Output of a DFT surrogate for known or invented materials (not calculations)

Task: estimate the ML-r²SCAN result for (Ta₂O₅)₀.₆₈(P₂O₅)₀.₃₂ glass (remark: a learned potential made the glass).
Answer: low-frequency dielectric constant 13.3

Task: estimate the ML-r²SCAN result for WSe₃O₁₂ [Ima2, no. 46].
Answer: electron effective mass m* 1.68 m₀